Neural-network predictions for possibly hypothetical materials:

When AgAl12PtRh2 (P21/c, No. 14) is calculated with ML-DFT (r2SCAN), the Poisson's ratio σ is 0.280.

When Ca2O6OsZn2 (C2/m, No. 12) is calculated with ML-r2SCAN shifted to the HSE06 gap, the ideal solar conversion efficiency of a 0.5 micron thick PV cell without phonon-assisted absorption is 20.6 %.